Estimated by a model fitted to DFT

1. C2/c PrNbO4(22-1) deposited on Fd-3m Ge(110): estimated r2SCAN+rVV10 interfacial work of separation 1 J m⁻²